Estimates for ideal, clean interfaces

{"compound": "SmRh(110)/MgPd(100) junction", "method": "ML-estimated r2SCAN+rVV10", "work of separation W_sep [J m-2]": 2.73}
{"compound": "GaAs(110)/CuGaSe₂(103) junction", "method": "ML-estimated r2SCAN+rVV10", "work of separation W_sep [J m-2]": 0.65}
{"compound": "Pm-3m Ti3AlC(100) on Fm-3m Pd(100)", "method": "ML-estimated r2SCAN+rVV10", "work of separation W_sep [J m-2]": 4.6}
{"compound": "Cu(100)/Li₃P(0001) junction", "method": "ML-estimated r2SCAN+rVV10", "remark": "this method failed a lab check: work of separation", "work of separation W_sep [J m-2]": 1.23}
{"compound": "ε-GaSe(0001)/Bi₂O₂Se(101) junction", "method": "ML-estimated r2SCAN+rVV10", "work of separation W_sep [J m-2]": 0.28}
{"compound": "NbSe₂(0001)/Mg(101̄1) junction", "method": "ML-estimated r2SCAN+rVV10", "work of separation W_sep [J m-2]": 1.48}
{"compound": "Ge₂ON₂(110)/TiO₂(112) [I4₁/amd] junction", "method": "ML-estimated r2SCAN+rVV10", "work of separation W_sep [J m-2]": 1.98}
{"compound": "Pt(110)/Ni₅Ge₃(100) junction", "method": "ML-estimated r2SCAN+rVV10", "work of separation W_sep [J m-2]": 4.12}